# Machine-learning estimates for known or invented materials (not first-principles results)

[ML-r2SCAN meta-GGA] tetragonal Ba2AlGeIr6O20 (I4/mmm): C_abs/V of a small sphere in water (700–1350 nm) = 16.8 μm²/μm³
[ML-r2SCAN meta-GGA] tetragonal Ca2AgGa3Cu4 (P-4m2): ε″ (interband, 0.5 eV) = 88
[ML-r2SCAN meta-GGA] hexagonal Sr2Sn3Sb3AsPd10 (P6/mmm): C_abs/V of a small sphere in water (700–1350 nm) = 5.44 μm²/μm³
[ML-r2SCAN meta-GGA] tetragonal Ti5TaAl4 (P4/mmm): ε″ (interband, 3 eV) = 15.0
[ML-HSE06 + spin-orbit coupling] Si0.53125Ge0.40625Sn0.0625–Al0.9375In0.0625As0.9375Sb0.0625 heterointerface, strained to Ge (110): estimated bandgap of Al0.9375In0.0625As0.9375Sb0.0625 = 1.64 eV
[ML-r²SCAN+rVV10] orthorhombic MgPt2Ge6 (Pnnm): density of states at the Fermi level = 0.284 per eV per atom
[ML-r2SCAN meta-GGA] ZrZnIn (Amm2): ε″ (interband, 5 eV) = 12.8
[ML-r²SCAN+rVV10 with HSE06 band edges] film of Mo(110) on Sb2Te3(0001) (remark: this method failed a lab check): Schottky barrier Φp = 0.36 eV